formula, space group, functional, remark, result
Ag3ScAc2Se6, "C2/m, No. 12", ML-r2SCAN, -, r2SCAN gap without the coupling 1.64 eV
amorphous Nb55Cu37Hf8 oxide, -, ML-r2SCAN with HSE06's shift, a learned potential made the glass; this method failed a lab check, refractive index at 633 nm 2.173